Crystal  Symmetry  Case  Method  Remark  Result
V-ended V3Si(111)–CoAl(110) interface  -  -  ML-r²SCAN+rVV10  this method failed a lab check  work of separation W_sep 3.84 J/m²
ScWGa5  P4/mmm, No. 123  -  ML-r2SCAN  -  rigidity modulus 57 GPa
Cu2ZnPbTe3Se  P1  neutral Cu vacancy, Cu-rich  ML-r2SCAN  -  energy of formation 0.27 eV
CoPRh4Se4  Cmcm, No. 63  -  ML-r2SCAN  -  unscreened plasma frequency 2.14 eV
C13H22Si2N2Zn  P-1  -  ML-r²SCAN+rVV10  -  predicted electronic band gap 3.30 eV
MnPd6Tl  I4mm  -  ML-r2SCAN  -  predicted electronic band gap 0.00 eV
tetragonal ZnSnP2(110)/cubic Rb2Te(110), coincidence cell 2  -  -  ML-r²SCAN+rVV10  this method failed a lab check  work of separation W_sep 0.53 J/m²
1L GeS in contact with Pb(110)  -  -  ML-r²SCAN+rVV10 with HSE06 band edges  this method failed a lab check  n-SBH 0.84 eV
interface of GaSb0.5625As0.4375 with In0.1875Ga0.8125As0.75Sb0.25 on InP(001)  -  -  ML-HSE06+SOC  this method failed a lab check  valence band discontinuity ΔE_v (positive if higher in GaAs0.4375Sb0.5625) 0.17 eV
Sc2Ni2Cu5  C2/m, No. 12  -  ML-r²SCAN, quasi-harmonic to first order  -  α_V/3 at 300 K (r2SCAN) 13.2 ×10⁻⁶ K⁻¹
MoN contact on 4H-SiC(000-1)  -  -  ML-r²SCAN with HSE06 band edges  this method failed a lab check  n-SBH 1.56 eV
C6H8IAuO2  Cmm2  -  ML-r²SCAN+rVV10  -  average electron effective mass 1.97 m_0
VNi2 contact on β-Ga2O3(001)  -  -  ML-r2SCAN  -  specific interface energy γ_i 1.33 J/m²
SrCu10O6  Pnna, No. 52  -  ML-r²SCAN+U  -  predicted electronic band gap 1.42 eV
a-Si0.81La0.19O1.16N0.497  -  -  ML-r2SCAN  a learned potential made the glass  formation energy E_f -2.44 eV/atom
Cr2ZrBiO8  Cmmm, No. 65  -  ML-r²SCAN+U  -  predicted electronic band gap 0.00 eV